Surrogate-model predictions

Crystal & Functional & Remark & W_sep [J/m^2] \\
\hline
P-6m2 MoP(10-10)/Pnma Nb2C(100) interface & surrogate r2SCAN+rVV10 & - & 3.8 \\
P4/nmm TaMoN(001)/Pca21 PtGeSe(010) interface & surrogate r2SCAN+rVV10 & this method failed a lab check: work of separation & 1.6 \\
P-6m2 WC(11-20)/I4/m CsAgO(110) interface & surrogate r2SCAN+rVV10 & this method failed a lab check: work of separation & 1.2 \\
Pm-3m LaZn(100) on Fd-3m Bi2Ru2O7(100) & surrogate r2SCAN+rVV10 & - & 5.4 \\
Fm-3m ZrN(100)/Pbca HfO2(010) interface & surrogate r2SCAN+rVV10 & this method failed a lab check: work of separation & 2 \\
P-3m1 TiSe2(0001)/Pnma Sr2Ge(010) interface & surrogate r2SCAN+rVV10 & this method failed a lab check: work of separation & 1.3 \\
Fd-3m LaNi2(111) on Pnma Fe3C(010) & surrogate r2SCAN+rVV10 & - & 2.9 \\
Fm-3m SrO(100)/Fm-3m CrN(100) interface & surrogate r2SCAN+rVV10 & - & 1.1 \\
Pm-3m TmMg(110)/Pm-3m MgPd(110) interface & surrogate r2SCAN+rVV10 & - & 2.5 \\
Pm-3m CoAl(110)/I4/mmm Gd2BiO2(101) interface & surrogate r2SCAN+rVV10 & - & 1.5 \\
Pnma TiSi(001)/Pnma SrH2(100) interface & surrogate r2SCAN+rVV10 & this method failed a lab check: work of separation & 1.5 \\
P-62m Pd2Si(10-10)/I4/mmm NbGa3(101) interface & surrogate r2SCAN+rVV10 & - & 3.1 \\
P63/mcm Zr5Al3C(0001)/R-3m Sb(0001) interface & surrogate r2SCAN+rVV10 & - & 1.8 \\
Ir(001) on V-ended SrVO3(001) (cubic perovskite structure) & surrogate r2SCAN+rVV10 & this method has passed no lab check, and failed one on pairs that react & 2.2 \\
In(101) on SnO2(101) (rutile structure) & surrogate r2SCAN+rVV10 & this method failed a lab check: a work of adhesion's change between two substrates & 1.4 \\
P6/mmm SrAg5(10-10) on P-3m1 Ti2O(01-11) & surrogate r2SCAN+rVV10 & - & 2.1 \\
Fd-3m SrPd2(110)/Pmc21 AlInN2(100) [wurtzite (11-20)] interface & surrogate r2SCAN+rVV10 & this method failed a lab check: work of separation & 2 \\
Fm-3m Ag(100)/F-43m ZnSe(110) interface & surrogate r2SCAN+rVV10 & this method failed a lab check: work of separation & 0.8 \\
P-3m1 TiTe2(0001)/Pm-3m SrMg(111) interface & surrogate r2SCAN+rVV10 & - & 1.4 \\
Fddd Sc2Se3(001)/Fm-3m CdF2(110) interface & surrogate r2SCAN+rVV10 & - & 1.4 \\
R-3 Y6WO12(01-12)/Pn-3m Ag2O(110) interface & surrogate r2SCAN+rVV10 & - & 1.4 \\
Cmcm HfSi2(021) on Cmcm NbB(010) & surrogate r2SCAN+rVV10 & - & 4.1 \\
Pm-3m HoTl(110)/P6/mmm ThIr5(0001) interface & surrogate r2SCAN+rVV10 & - & 4.2 \\
Fm-3m Au(100)/F-43m BeTe(100) interface & surrogate r2SCAN+rVV10 & this method failed a lab check: work of separation & 1.4 \\
P6/mmm LaZn5(11-21)/I-42m V3S(110) interface & surrogate r2SCAN+rVV10 & - & 2.4 \\
P63/mmc Cd(10-10)/Fm-3m Rh(111) interface & surrogate r2SCAN+rVV10 & - & 2.9 \\
Pm-3m LaPd3(100)/Fm-3m HfC(100) interface & surrogate r2SCAN+rVV10 & - & 2.8 \\
P63/mmc PtSn(10-10)/I-42d CuGaSe2(101) interface & surrogate r2SCAN+rVV10 & this method failed a lab check: work of separation & 0.9 \\
I4/m Zr5Te4(110)/Fm-3m GdSb(100) interface & surrogate r2SCAN+rVV10 & - & 1.1 \\
Fm-3m NbC(100) on Fm-3m PbSe(100) & surrogate r2SCAN+rVV10 & this method failed a lab check: work of separation & 0.9 \\
Fd-3m LiGa(111)/Fm-3m BaS(100) interface & surrogate r2SCAN+rVV10 & this method failed a lab check: work of separation & 0.6 \\
I4/mmm NbGa3(001)/P4/nmm ZrS(001) interface & surrogate r2SCAN+rVV10 & - & 1.9 \\